To the reader: each result here is what a machine-learned model estimates the named functional would give, not a calculation or measurement. Some random noise has been added.

For reference, the estimated r2SCAN+rVV10 interfacial work of separation (both surfaces relaxed, impurity retained by the one that binds it more strongly) for Ag (001) deposited over boron at a coverage of 1/2 ML on C40-structured TaSi2 (11-21) (remark: this method has passed no lab check, and failed one on pairs that react) is 2.13 J m⁻².
With estimated hybrid DFT (HSE06), the capture energy (drop in energy on adding one neutral interstitial to the neutral cluster) for one nickel atom in an interstitial position held at the dopant-decorated vacancy S3V in diamond-cubic germanium (Fd-3m, #227) is 1.7 eV.
With exchange and correlation described by estimated hybrid DFT (HSE06), the binding energy (positive if they attract) (between neutral defects) for Cr on Si's site next to Cr on Si's site in zinc-blende SiGe (F-43m, an ordered alloy) is 0.27 eV.
The estimated r2SCAN+rVV10 prediction for the relaxed work of adhesion of Sb (0001) in contact with Ti-terminated 211 MAX-structured Ti2SnC (0001) across an interface containing carbon at 6.8 atoms per nm² (remark: this method has passed no lab check, and failed one on pairs that react) is 1.2 J m⁻².
Based on estimated r2SCAN+rVV10, the relaxed interfacial work of separation for an interface holding aluminum at a coverage of 0.43 ML between In (101) and rock salt-structured VN (001) (remark: this method has passed no lab check, and failed one on pairs that react) is estimated at 1.2 J m⁻².
If estimated DFT (r2SCAN) is used for interstitial nickel at the interface of Si (110) with an overlayer of GdSi (remark: an idealized interface), the resulting dopant segregation energy is -1.7 eV.
At the estimated hybrid DFT (HSE06) level, the binding energy (positive if they attract) (between neutral defects) for a complex of an indium vacancy defect and a gold atom occupying an indium lattice site in cubic In2O3 is 1.53 eV.
The work of adhesion (energy per area to part the interface into relaxed surfaces, leaving the impurity where the energy is lower) that estimated r2SCAN+rVV10 assigns to Cr (110) on rhombohedral oxyfluoride-structured YOF (0001) with 2/3 ML of silicon where the two meet (remark: this method failed a lab check: a work of adhesion's change between two substrates) is about 0.41 J m⁻².
In this work, the separation energy per unit area (after relaxation, impurity kept on the side that minimizes the energy) for Pd (001) on wurtzite-structured ZnO (10-10) with sulfur at 3.6 atoms per nm² where the two meet (remark: this method failed a lab check: a work of adhesion's change between two substrates) at the estimated r2SCAN+rVV10 level is 0.79 J m⁻².
Method: estimated DFT (r2SCAN); property: bulk-to-interface segregation energy; structure: the molybdenum interstitial in the interfacial region of Zr0.9Y0.1O1.95/Si (100) (remark: an idealized interface; a learned potential made the glass); value: 0.3 eV.
